{"formula": "Lu₂Si₂O₇(010) [C2/m]/Ge(111) [Fd3̄m] heterojunction", "xc": "ML-r²SCAN+rVV10 with HSE06 band edges", "conduction band offset ΔE_c (positive if lower in Ge) [eV]": 2.4}
{"formula": "Fm-3m PbSe(100) on I-42d AgAlTe2(110)", "xc": "ML-r²SCAN+rVV10 with HSE06 band edges", "conduction band offset ΔE_c (positive if lower in AgAlTe₂) [eV]": -1.5}
{"formula": "GeTe(112̄0) [R3m]/AgGaTe₂(110) [I4̄2d] heterojunction", "xc": "ML-r²SCAN+rVV10 with HSE06 band edges", "conduction band offset ΔE_c (positive if lower in AgGaTe₂) [eV]": 0.1}
{"formula": "MgBr₂(0001) [P3̄m1]/GaS(0001) [P6₃/mmc] heterojunction", "xc": "ML-r²SCAN+rVV10 with HSE06 band edges", "conduction band offset ΔE_c (positive if lower in GaS) [eV]": 1.4}
{"formula": "AlSb(110) [F4̄3m]/CaAl₄O₇(100) [C2/c] heterojunction", "xc": "ML-r²SCAN+rVV10 with HSE06 band edges", "conduction band offset ΔE_c (positive if lower in CaAl₄O₇) [eV]": -1.0}
{"formula": "Ba₃P₁₄(011) [P2₁/c]/ZrSiO₄(100) [I4₁/amd] heterojunction", "xc": "ML-r²SCAN+rVV10 with HSE06 band edges", "conduction band offset ΔE_c (positive if lower in ZrSiO₄) [eV]": -0.8}
{"formula": "ScAuSn(110) [F4̄3m]/GaN(110) [F4̄3m] heterojunction", "xc": "ML-r²SCAN+rVV10 with HSE06 band edges", "conduction band offset ΔE_c (positive if lower in GaN) [eV]": -0.5}
{"formula": "CaPdF₆(112̄0) [R3̄]/SiSe₂(110) [Ibam] heterojunction", "xc": "ML-r²SCAN+rVV10 with HSE06 band edges", "conduction band offset ΔE_c (positive if lower in SiSe₂) [eV]": -1.4}